Within ML-HSE06 with spin–orbit coupling, the Si₀.₂₈₁₂₅Ge₀.₆₅₆₂₅Sn₀.₀₆₂₅/Ge₀.₄₃₇₅Si₀.₅₆₂₅ heterojunction, pseudomorphic on Si(110) (remark: this method failed a lab check) is found to have a barrier height for electrons going from Si₀.₂₈₁₂₅Ge₀.₆₅₆₂₅Sn₀.₀₆₂₅ to Si₀.₅₆₂₅Ge₀.₄₃₇₅ of 0.14 eV.
Within an ML model of a dielectric-dependent hybrid with spin–orbit coupling, the Bi₀.₅La₀.₅GaO₃/KNb₀.₅Ta₀.₅O₃ heterojunction, pseudomorphic on SrTiO₃(001) (remark: this method failed a lab check) is found to have a barrier height for electrons going from La₀.₅Bi₀.₅GaO₃ to KTa₀.₅Nb₀.₅O₃ of -1.50 eV.